| formula | space group | method | remark | predicted least direct gap [eV] |
|---|---|---|---|---|
| LaScCS | R3m | ML-HSE06 hybrid DFT | - | 0.75 |
| Mn2Cu2O5 | P21/c | ML-r²SCAN+U+rVV10 | - | 0.86 |
| NaLi2Ti3Cs3F18 | P1 | ML-HSE06 hybrid DFT | - | 6.60 |
| Ag2GaCrO4 | P-3m1 | ML-r²SCAN+U | - | 2.02 |
| Nb2Co2AlSb | I-42d | ML-HSE06 hybrid DFT | - | 1.23 |
| Tl2Ni2HfS4 | C2/m | ML-r2SCAN meta-GGA | - | 0.40 |
| Be2TeS | C2/m | ML-r²SCAN+rVV10 | - | 2.24 |
| tysonite lanthanum fluoride | P-3c1 | ML-GW (G₀W₀@r²SCAN) | - | 9.49 |
| CaY2Lu2TcS6O4 | P63/m | ML-HSE06 hybrid DFT | - | 1.45 |
| TlMnO2(OH)2 | Pm | ML-HSE06 hybrid DFT | - | 2.38 |
| Sr3CaY3Tl9Cl26 | P1 | ML-r²SCAN+rVV10 | - | 4.30 |
| SrBi4S8 | R3m | ML-HSE06 hybrid DFT | - | 1.25 |
| Mn2Ga3AlO8 | R-3m | ML-r²SCAN+U | - | 2.51 |
| WMo2Se2S4 | R3m | ML-HSE06+D3 | - | 1.51 |
| Sr6Pb11Lu2O26 | P-3m1 | ML-HSE06 hybrid DFT | - | 2.18 |
| CeSIClO | P-1 | ML-r²SCAN+rVV10 | - | 0.55 |
| SrAgGaCl6 | P312 | ML-r2SCAN meta-GGA | - | 3.13 |
| Zn3AlAsS3 | R3m | ML-HSE06 hybrid DFT | - | 2.41 |
| Rb3YTe2O9 | P63/mmc | ML-HSE06 hybrid DFT | - | 4.44 |
| SrCaTaBiO6 | Pm | ML-GW (G₀W₀@r²SCAN) | - | 4.36 |
| Cs3Ge3I2ClF7 | P-1 | ML-r²SCAN+rVV10 | - | 2.59 |
| SrBiInO4 | I4mm | ML-r2SCAN meta-GGA | - | 2.45 |
| CdH14C4Cl5O2 | P-1 | ML-r²SCAN+rVV10 | - | 4.47 |
| AgScPdF6 | C2/c | ML-HSE06 hybrid DFT | - | 3.12 |
| KGaTe2 | I4/mcm | ML-HSE06 hybrid DFT | - | 1.85 |
| KLiAs2O6 | P-1 | ML-r2SCAN meta-GGA | - | 4.16 |
| TaCO4 | R-3m | ML-HSE06 hybrid DFT | - | 4.33 |
| LiScAl4S8 | R3m | ML-r2SCAN meta-GGA | - | 2.15 |
| CaLuCuSeS2 | Cmcm | ML-HSE06 hybrid DFT | - | 2.29 |
| AlSeI | Pca21 | ML-HSE06 hybrid DFT | - | 3.78 |
| BaPbSm2Ga2O8 | P21 | ML-HSE06 hybrid DFT | 4f levels left out | 4.78 |
| CrGeC2N5 | P21/c | ML-r2SCAN meta-GGA | - | 2.02 |